{"compound": "Hf0.66Ta0.2Si0.14Ox glass", "method": "ML-r²SCAN+rVV10", "remark": "a learned potential made the glass", "E_form [eV/atom]": -3.45}
{"compound": "La0.6Hf0.25Ca0.11Al0.04Ox glass", "method": "ML-r²SCAN+rVV10", "remark": "a learned potential made the glass", "E_form [eV/atom]": -3.66}
{"compound": "As0.52Se0.33Ge0.15 glass", "method": "ML-r²SCAN+rVV10", "remark": "a learned potential made the glass", "E_form [eV/atom]": 0.00}
{"compound": "amorphous Si43La42Ti15 oxide", "method": "ML-r²SCAN+rVV10", "remark": "a learned potential made the glass", "E_form [eV/atom]": -3.41}